Zn2Os(CN)6 (space group P-31m) was studied in ML-DFT (r2SCAN), where its ab-plane hole mass equals 2.18 m_0.